Machine-learning estimates, not calculations

## HfZrO4 in Pc, I_O-S_O complex, an ordered alloy
estimated HSE06 results
pair binding energy at total charge +5: 0.27 eV